Machine-learning estimates, not calculations

According to ML-estimated r²SCAN+rVV10, P21/m Pt6Si5(001) on I4/m CsAgO(110) (remark: this method failed a lab check: work of separation) has a work of separation of 0.77 J/m².
According to ML-estimated r²SCAN+rVV10, MnPS3 (001) covered by Ti3AlC2 (0001) (remark: this method failed a lab check: work of separation) has a work of separation of 3.26 J/m².
According to ML-estimated r²SCAN+rVV10, KErS2 (10-14) covered by BaZnF4 (010) has a work of separation of 0.63 J/m².
According to ML-estimated r²SCAN+rVV10, WB (001) covered by TaN (11-20) (P-62m) has a work of separation of 2.49 J/m².
At the ML-estimated r²SCAN+rVV10 level, ScPt3 (110) covered by AlB2-type YSi2 (10-11) shows a work of separation of 4.1 J/m².
According to ML-estimated r²SCAN+rVV10, Y2Ti2O7 (110) covered by Sr2GeSe4 (100) has a work of separation of 0.83 J/m².
At the ML-estimated r²SCAN+rVV10 level, TaB (010) covered by CrB (021) shows a work of separation of 6.18 J/m².
According to ML-estimated r²SCAN+rVV10, LaP (100) covered by orthorhombic SrZrO3 (010) has a work of separation of 1.92 J/m².
According to ML-estimated r²SCAN+rVV10, Cd (10-11) covered by CoPt (100) has a work of separation of 2.89 J/m².
At the ML-estimated r²SCAN+rVV10 level, Sr2Nb2O7 (010) covered by AgLaOS (001) shows a work of separation of 0.69 J/m².
According to ML-estimated r²SCAN+rVV10, the interface between Be (0001) and B-terminated CuAl2-type Ta2B (001) (remark: this method has passed no lab check, and failed one on pairs that react) has a work of separation of 3.86 J/m².
At the ML-estimated r²SCAN+rVV10 level, Ti3AlC (100) covered by Ta2Si (101) shows a work of separation of 4.07 J/m².